Calculated results with some random noise added

approximate HSE06 predicts that the C_O–Mg_Hf center in monoclinic HfO₂ (P2₁/c) has an Eb (C_O²⁺ + Mg_Hf²⁻ -> (C_O-Mg_Hf)⁰, energy cost of separating the pair) of 2.09 eV.